{"formula": "UO(P2O7)", "sg": "C2/m", "xc": "ML-r2SCAN+rVV10", "largest atomic moment [μB]": 0.73}
{"formula": "breathing pyrochlore LiGaCr4S8", "xc": "ML-r2SCAN", "largest atomic moment [μB]": 2.75}
{"formula": "Zn9RuAl2", "sg": "P-3m1", "xc": "ML-r2SCAN", "largest atomic moment [μB]": 0.40}
{"formula": "Mg24Be7NiTe32", "sg": "R3m", "xc": "ML-r2SCAN+rVV10", "largest atomic moment [μB]": 1.44}
{"formula": "Ni5Pt6", "sg": "P2/m", "xc": "ML-r2SCAN", "largest atomic moment [μB]": 1.08}
{"formula": "Li3Mn4Co2B2N4", "sg": "P-1", "xc": "ML-r2SCAN", "largest atomic moment [μB]": 3.06}
{"formula": "Sr2NbMoO6", "sg": "C2/m", "xc": "ML-r2SCAN+rVV10", "largest atomic moment [μB]": 1.40}
{"formula": "ZrAl14Si9Ni22", "sg": "P63/mmc", "xc": "ML-r2SCAN", "largest atomic moment [μB]": 0.221}
{"formula": "FePd72Si23", "sg": "P1", "xc": "ML-PBEsol", "largest atomic moment [μB]": 2.92}
{"formula": "Mn3In2Ga2Cr2Te12", "sg": "Pmm2", "xc": "ML-r2SCAN+rVV10", "largest atomic moment [μB]": 4.2}
{"formula": "VFe4Be2Si", "sg": "I4/mcm", "xc": "ML-r2SCAN", "largest atomic moment [μB]": 2.28}
{"formula": "TbYbMo5S8", "sg": "P1", "xc": "ML-r2SCAN", "remark": "4f moments left out", "largest atomic moment [μB]": 0.306}
{"formula": "CaNi3Te4", "sg": "P2/m", "xc": "ML-r2SCAN", "largest atomic moment [μB]": 0.73}
{"formula": "Mg7Cd16Zn8CeS32", "sg": "P1", "xc": "ML-r2SCAN+rVV10", "largest atomic moment [μB]": 0.85}
{"formula": "AlCrSbTe3Mo", "sg": "P1", "xc": "ML-r2SCAN", "largest atomic moment [μB]": 3.34}
{"formula": "YbAl3InCo6", "sg": "P42/mmc", "xc": "ML-r2SCAN", "largest atomic moment [μB]": 1.45}